# Estimates from a network trained on simulations (not first-principles results)

At the ML-DFT (r2SCAN) level, the (21-1) face of Ga3Al6BaSb11 (space group #9) shows a surface energy of 0.5 J/m2.
According to ML-DFT (r2SCAN), the (010) face of AlOsGaTa (space group #12) has a surface energy of 2.0 J/m2.
At the ML-r²SCAN+rVV10 level, the (01-12) surface of Al15C8SbS8 (space group R-3m) shows a surface energy of 1.2 J/m2.
According to ML-DFT-PBEsol, the (010) surface of Hf2AlSi (space group Amm2) has a surface energy of 2.1 J/m2.